{"compound": "Cd4Se3S", "space_group": "P-3c1", "system": "(11-26) surface", "method": "ML-r²SCAN+rVV10", "IP [eV]": 5.83}
{"compound": "interface of AlGaAs (Al content 12.5%) with SiGe (Ge content 71.875%), coherently strained to (110)-oriented Ge", "method": "ML-HSE06 + spin-orbit coupling", "remark": "this method failed a lab check", "valence band discontinuity ΔE_v (positive if higher in Al0.125Ga0.875As) [eV]": -0.47}
{"compound": "ordered Fe3Sn0.5Ge0.5", "space_group": "P4/mmm, no. 123", "method": "ML-DFT-r2SCAN", "predicted band-gap energy [eV]": 0.00}
{"compound": "intermetallic Li2V3Ba5", "space_group": "P4_2/m, no. 84", "method": "ML-r²SCAN+U", "modulus of rigidity (G) [GPa]": 6.4}
{"compound": "CsAuCl3(001)/KCl(100) stack", "method": "ML-r²SCAN+rVV10 with HSE06 band edges", "valence band discontinuity ΔE_v (positive if higher in CsAuCl3) [eV]": 1.87}
{"compound": "YSi(111) on ScPtSb(110)", "method": "ML-r²SCAN+rVV10 with HSE06 band edges", "remark": "this method failed a lab check", "n-type Schottky barrier height [eV]": 0.82}
{"compound": "sodium cadmium vanadium oxide Na2CdV2O7", "space_group": "P2_1/c, no. 14", "method": "ML-DFT-r2SCAN", "remark": "without LO-TO splitting", "highest phonon wavenumber at q = 0 (without LO–TO splitting) [cm^-1]": 963}
{"compound": "interface of InGaAs (In content 18.75%) with Al0.1875Ga0.8125As0.6875P0.3125, coherently strained to (110)-oriented GaSb", "method": "ML-HSE06 + spin-orbit coupling", "remark": "this method failed a lab check", "valence band discontinuity ΔE_v (positive if higher in In0.1875Ga0.8125As) [eV]": 0.08}
{"compound": "Hf4BZn2", "space_group": "Cmcm, no. 63", "system": "(001) face", "method": "ML-DFT-r2SCAN", "WF [eV]": 3.80}
{"compound": "C17H18O5", "space_group": "C2, no. 5", "system": "(001) face", "method": "ML-DFT-r2SCAN", "IP [eV]": 5.18}
{"compound": "intermetallic PaCu2In", "space_group": "Fm-3m, no. 225", "method": "ML-DFT-r2SCAN", "predicted band-gap energy [eV]": 0.00}
{"compound": "monolayer BiOCl/W(100) interface", "method": "ML-r²SCAN+rVV10 with HSE06 band edges", "remark": "this method failed a lab check", "n-type Schottky barrier height [eV]": -0.59}
{"compound": "amorphous Ta0.71Te0.29O1.655N0.467", "method": "ML-DFT-r2SCAN", "remark": "a learned potential made the glass", "predicted electronic band gap taking tail states into account [eV]": 2.43}
{"compound": "lead titanium selenide PbTi3Se6", "space_group": "P-31m, no. 162", "system": "Ti vacancy migration, path: the easiest", "method": "ML-r²SCAN+rVV10 on a learned potential's paths", "diffusion barrier [eV]": 1.33}
{"compound": "intermetallic SrCaSn", "space_group": "Pnma, no. 62", "system": "single Ca ↔ Sr site swap, charge: 0", "method": "ML-DFT-r2SCAN", "total energy change on exchanging the positions of two nearby atoms [eV]": 0.36}
{"compound": "Ti2In5 on AlN(000-1)", "method": "ML-r²SCAN with HSE06 band edges", "remark": "this method failed a lab check", "n-type Schottky barrier height [eV]": 2.26}